{"compound": "Zr₂TaN₃", "space_group": "P6₃/mmc, No. 194", "method": "ML-r²SCAN", "electron-phonon resistivity at 300 K [μΩ-cm]": 36.5}
{"compound": "La₅B₂N₆", "space_group": "C2/m, No. 12", "method": "ML-r²SCAN", "electron-phonon resistivity at 300 K [μΩ-cm]": 55}
{"compound": "Sr₅Zn₄", "space_group": "R-3, No. 148", "method": "ML-r²SCAN", "electron-phonon resistivity at 300 K [μΩ-cm]": 81}
{"compound": "Ni2Sn", "space_group": "Pnma", "method": "ML-r²SCAN", "electron-phonon resistivity at 300 K [μΩ-cm]": 19.4}
{"compound": "MnNi2InN", "space_group": "P-3m1", "method": "ML-r²SCAN", "electron-phonon resistivity at 300 K [μΩ-cm]": 33.8}
{"compound": "Pr₅Co₁₉B₆", "space_group": "P6/mmm, No. 191", "method": "ML-GGA-PBEsol", "electron-phonon resistivity at 300 K [μΩ-cm]": 69}
{"compound": "La2CoAgGa", "space_group": "P21/m", "method": "ML-r²SCAN", "electron-phonon resistivity at 300 K [μΩ-cm]": 143}
{"compound": "Co₄BP₃", "space_group": "Pm, No. 6", "method": "ML-GGA-PBEsol", "electron-phonon resistivity at 300 K [μΩ-cm]": 39.6}
{"compound": "Mn₄Co₈Al₃Ge", "space_group": "R-3m, No. 166", "method": "ML-r²SCAN", "electron-phonon resistivity at 300 K [μΩ-cm]": 30.2}
{"compound": "BaMn₃Ge₂", "space_group": "P6₃mc, No. 186", "method": "ML-GGA-PBEsol", "electron-phonon resistivity at 300 K [μΩ-cm]": 141}
{"compound": "WZn₅", "space_group": "P6₃22, No. 182", "method": "ML-r²SCAN", "electron-phonon resistivity at 300 K [μΩ-cm]": 15.6}
{"compound": "Nb₂PdGa₃", "space_group": "P6₃/mmc, No. 194", "method": "ML-r²SCAN", "electron-phonon resistivity at 300 K [μΩ-cm]": 32.3}
{"compound": "Sn₉BiPtO₁₀", "space_group": "Pc, No. 7", "method": "ML-r²SCAN", "electron-phonon resistivity at 300 K [μΩ-cm]": 61}
{"compound": "SrPd₂Ge₂", "space_group": "I4/mmm, No. 139", "method": "ML-r²SCAN", "electron-phonon resistivity at 300 K [μΩ-cm]": 28.9}
{"compound": "Rh₅Ga₇", "space_group": "I4mm, No. 107", "method": "ML-r²SCAN", "electron-phonon resistivity at 300 K [μΩ-cm]": 30.1}
{"compound": "Pd3Ge2", "space_group": "Cmcm", "method": "ML-PBEsol + SOC", "electron-phonon resistivity at 300 K [μΩ-cm]": 22.2}
{"compound": "CaAlSn", "space_group": "P63/mmc", "method": "ML-r²SCAN", "electron-phonon resistivity at 300 K [μΩ-cm]": 49}
{"compound": "CaSi₁₂", "space_group": "Fm-3m, No. 225", "method": "ML-r²SCAN", "electron-phonon resistivity at 300 K [μΩ-cm]": 42.5}
{"compound": "CsBa₂", "space_group": "R-3m, No. 166", "method": "ML-r²SCAN", "electron-phonon resistivity at 300 K [μΩ-cm]": 52}
{"compound": "Mo₃Ir₂Ga", "space_group": "I4/mmm, No. 139", "method": "ML-r²SCAN", "electron-phonon resistivity at 300 K [μΩ-cm]": 23.8}
{"compound": "CaIrGa₄", "space_group": "Pmma, No. 51", "method": "ML-r²SCAN", "electron-phonon resistivity at 300 K [μΩ-cm]": 26.4}
{"compound": "VMo7PdAu3", "space_group": "C2/m", "method": "ML-r²SCAN", "electron-phonon resistivity at 300 K [μΩ-cm]": 39.3}
{"compound": "C₃₅H₄", "space_group": "P1, No. 1", "method": "ML-GGA-PBEsol", "electron-phonon resistivity at 300 K [μΩ-cm]": 8.6}
{"compound": "TbPdIn", "space_group": "P-62m", "method": "ML-r²SCAN", "electron-phonon resistivity at 300 K [μΩ-cm]": 55}
{"compound": "TaNi₉Ag₃", "space_group": "Pm, No. 6", "method": "ML-GGA-PBEsol", "electron-phonon resistivity at 300 K [μΩ-cm]": 20.5}
{"compound": "SrCa₃Pd₄", "space_group": "Cmm2, No. 35", "method": "ML-GGA-PBEsol", "electron-phonon resistivity at 300 K [μΩ-cm]": 11.9}
{"compound": "Y4Hf6Ga2N5", "space_group": "C2/m", "method": "ML-r²SCAN", "electron-phonon resistivity at 300 K [μΩ-cm]": 53}
{"compound": "Nb2MnB3", "space_group": "Cmcm", "method": "ML-r²SCAN", "electron-phonon resistivity at 300 K [μΩ-cm]": 26.1}
{"compound": "W₂N", "space_group": "Pmmn, No. 59", "method": "ML-r²SCAN", "electron-phonon resistivity at 300 K [μΩ-cm]": 20.4}
{"compound": "MnRhSn₄", "space_group": "Pmmm, No. 47", "method": "ML-r²SCAN", "electron-phonon resistivity at 300 K [μΩ-cm]": 52}
{"compound": "NdBCTe", "space_group": "Cmce, No. 64", "method": "ML-r²SCAN", "electron-phonon resistivity at 300 K [μΩ-cm]": 43.0}
{"compound": "ZrSc₂RhAu", "space_group": "P4₂mc, No. 105", "method": "ML-GGA-PBEsol", "electron-phonon resistivity at 300 K [μΩ-cm]": 25.8}